Properties predicted by machine learning for real and hypothetical materials (not first-principles results):

* GdMn₁₅Ge₃Pt₃ [P1]: ML-DFT (r2SCAN) estimated band gap 0.00 eV
* ErNaCl₄(111̄) surface [P2/c], from the bulk band edges: ML-r2SCAN+rVV10 (remark: 4f levels left out) IP 8.11 eV
* La2PtGa [P21/m]: ML-DFT (r2SCAN) rigidity modulus 15.5 GPa
* PdS₂ in bilayer form: ML-r2SCAN+rVV10 (remark: this method failed a lab check) work of adhesion (Wad) 0.400 J/m^2
* Al₀.₀₆₂₅Ga₀.₉₃₇₅As₀.₆₈₇₅P₀.₃₁₂₅–AlP₀.₃₇₅Sb₀.₆₂₅ heterointerface, pseudomorphic on InAs₀.₇₅P₀.₂₅(110): ML-HSE06 + spin-orbit coupling (remark: this method failed a lab check) hole barrier from Al₀.₀₆₂₅Ga₀.₉₃₇₅As₀.₆₈₇₅P₀.₃₁₂₅ into AlP₀.₃₇₅Sb₀.₆₂₅ 0.12 eV
* NiScH₄(010) surface [Cmc2₁]: ML-DFT (r2SCAN) work function 3.23 eV
* film of ScAu on diamond(111): ML-r2SCAN with HSE06 band edges (remark: this method failed a lab check) electron Schottky barrier 4.18 eV
* β-Al₁.₅In₀.₅O₃–β-AlGaO₃ heterointerface, pseudomorphic on β-Al₀.₇₅Ga₁.₂₅O₃(010): an ML model of a dielectric-dependent hybrid + spin-orbit coupling (remark: this method failed a lab check) hole barrier from β-Al₁.₅In₀.₅O₃ into β-AlGaO₃ -0.21 eV
* Ga₉Pt₂Sc₃ [Immm]: ML-DFT (r2SCAN) plasma energy 3.51 eV
* Mo3Si2 [P4/mbm]: ML-DFT (r2SCAN) incompressibility 245 GPa
* iron(II) sulfite [P2₁/m], point defect Cd_Fe: ML-r2SCAN with HSE06 band edges (remark: further charges may be stable) acceptor ionization energy (0/-) 2.79 eV
* Ag2AlF6 [P21/c]: ML-DFT (r2SCAN) incompressibility 40.1 GPa
* amorphous SiO2/HfO2 with an oxide layer of 75% Li and 25% Zr: ML-DFT (r2SCAN) (remark: a learned potential made the glass; this method failed a lab check; the HfO2 is largely crystalline) ΔVT -0.739 V
* MoWPb₂O₈ [I4̄]: ML-r2SCAN+rVV10 mh 1.64 mₑ
* Y₄La₂Sb₃P₃ [P1̄]: ML-r2SCAN+rVV10 E_f -1.62 eV atom⁻¹
* I-42d AgGaTe2(110) on Pa-3 MgTe2(100): ML-r2SCAN+rVV10 (remark: this method failed a lab check) ideal work of separation (W_sep) 0.37 J/m^2